Estimates from a network trained on simulations for real and hypothetical materials:

When amorphous Al94Sr6 oxide is calculated with ML-r2SCAN+rVV10 (remark: a learned potential made the glass), the mass density is 3.25 g cm⁻³.
When a-Sn–Nb–Ge–W–O (24.4 at.% Sn, 3.2 at.% Nb, 2.2 at.% Ge, 2.2 at.% W and 67.9 at.% O) is calculated with ML-r2SCAN+rVV10 (remark: a learned potential made the glass), the mass density is 6.22 g cm⁻³.
We ran ML-DFT (r2SCAN) on amorphous Co78B17Zr5 (remark: a learned potential made the glass) and found that its mass density is 8.32 g cm⁻³.
When a-AgTeS (atomic ratio Ag:Te:S = 13:62:25) is calculated with ML-r2SCAN+rVV10 (remark: a learned potential made the glass), the mass density is 5.61 g cm⁻³.
When FeCoB metallic glass (atomic ratio Fe:Co:B = 55:25:20) is calculated with ML-DFT (r2SCAN) (remark: a learned potential made the glass), the mass density is 7.65 g cm⁻³.
When a-Sn–Mg–Ga–O (28.9 at.% Sn, 5.3 at.% Mg, 1.1 at.% Ga and 64.7 at.% O) is calculated with ML-r2SCAN+rVV10 (remark: a learned potential made the glass), the mass density is 6.20 g cm⁻³.
We ran ML-r2SCAN+rVV10 on InGaSnGe metallic glass (atomic ratio In:Ga:Sn:Ge = 34:26:24:16) (remark: a learned potential made the glass) and found that its mass density is 6.26 g cm⁻³.
When a-B–Si–Ge–O (26 at.% B, 6 at.% Si, 5.6 at.% Ge and 62.3 at.% O) is calculated with ML-r2SCAN+rVV10 (remark: a learned potential made the glass), the mass density is 2.24 g cm⁻³.
We ran ML-r2SCAN+rVV10 on a-InTeS (atomic ratio In:Te:S = 33:12:55) (remark: a learned potential made the glass) and found that its mass density is 4.63 g cm⁻³.
When a-Nb–Sc–O (21.6 at.% Nb, 9.7 at.% Sc and 68.7 at.% O) is calculated with ML-r2SCAN+rVV10 (remark: a learned potential made the glass), the mass density is 4.36 g cm⁻³.
When amorphous Zr52La32Ta8Hf8 oxide is calculated with ML-r2SCAN+rVV10 (remark: a learned potential made the glass), the mass density is 6.30 g cm⁻³.
When amorphous Al35B30Si27Hf8 oxide is calculated with ML-r2SCAN+rVV10 (remark: a learned potential made the glass), the mass density is 2.99 g cm⁻³.
When amorphous Ir83Co17 is calculated with ML-DFT (r2SCAN) (remark: a learned potential made the glass), the mass density is 15.58 g cm⁻³.
When amorphous Sb34Te42Se24 is calculated with ML-r2SCAN+rVV10 (remark: a learned potential made the glass), the mass density is 5.64 g cm⁻³.
We ran ML-r2SCAN+rVV10 on a-Si–Al–Li–O (16.6 at.% Si, 15.8 at.% Al, 7.1 at.% Li and 60.5 at.% O) (remark: a learned potential made the glass) and found that its mass density is 2.52 g cm⁻³.
We ran ML-r2SCAN+rVV10 on a-Si–Ta–B–O–N (28.1 at.% Si, 6.1 at.% Ta, 3.8 at.% B, 32.3 at.% O and 29.8 at.% N) (remark: a learned potential made the glass) and found that its mass density is 3.84 g cm⁻³.